Values estimated by a neural network for known or invented materials

formula, symmetry, case, functional, result
Al1 Rh3 W2 (001) surface, "P4mm, #99", -, an ML model of the study of adsorption in HSE06 (starting from r2SCAN's structures), adsorption energy of N by HSE06 -0.9 eV
Sr3CaSi2, Ibam, "(121) surface, from the bulk band edges", ML-hybrid DFT (HSE06), ionization energy 2.5 eV